According to ML-r2SCAN, SrCo2Pt2Rh4 (P42/n) has a hydrostatic bulk modulus of 167 GPa.